Properties predicted by machine learning for known or invented materials

We ran ML-r2SCAN+rVV10 on (Al2O3)0.373(HfO2)0.507(P2O5)0.119 glass (remark: a learned potential made the glass) and found that its Young's modulus is 125 GPa.

When the VPd3/GaAs(110) metal-semiconductor junction is calculated with ML-DFT (r2SCAN), the specific interfacial energy is 0.31 J/m^2.